Surrogate-model predictions

ML-r2SCAN+rVV10 run on monoclinic Ga2O3(100) with a hexagonal CaP(10-10) overlayer (remark: this method failed a lab check) finished: work of separation = 1.16 J/m²
ML-r2SCAN+rVV10 run on intermetallic Al3V3RePb2(103) [#139] finished: surface energy = 1.34 J/m2